Surrogate-model predictions

A vanadium interstitial defect neighboring Pd replacing C in 4H-silicon carbide was studied in ML-predicted DFT-HSE06 (remark: shallow levels aren't counted), where its trap level Et − Ev (+1/0) equals 1.78 eV.
Within surrogate DFT-HSE06, the (K_i–Ta_Hf) defect complex in m-hafnium oxide is found to have a binding energy Eb (n-type limit, EF = Ec, positive = bound) of 0.28 eV.
B on Ga's site next to Ti on Ga's site in wurtzite GaN [P63mc] was studied in surrogate DFT-HSE06, where its binding energy Eb (B_Ga^0 + Ti_Ga^+1 -> (B_Ga–Ti_Ga)^+1, positive = bound) equals 0.09 eV.
Within surrogate DFT-HSE06, the (Fe_Al–Fe_Al) defect complex in α-alumina is found to have a binding energy Eb (neutral pair from neutral constituents, positive = bound) of 0.29 eV.
The (Si_i–Na_i) defect complex in diamond cubic silicon [Fd-3m] was studied in ML-predicted DFT-HSE06, where its binding energy Eb (p-type limit, EF = Ev, positive = bound) equals -0.43 eV.
Within ML-predicted DFT-HSE06, Re on Ga's site next to Zr on Ga's site in CuAu-I ordered InGaAs2 [P-4m2] (an ordered alloy) is found to have a binding energy Eb (n-type limit, EF = Ec, positive = bound) of 0.15 eV.
S on P's site next to interstitial Na in zinc-blende InP [F-43m] was studied in ML-DFT-HSE06 (remark: shallow levels aren't counted), where its trap depth Ec − Et (+2/0) equals 0.03 eV.
Si on Ga's site next to interstitial Cl in β-Ga2O3 [C2/m] was studied in ML-predicted DFT-HSE06, where its binding energy Eb (Si_Ga^+1 + Cl_i^-1 -> (Si_Ga–Cl_i)^0, positive = bound) equals 0.52 eV.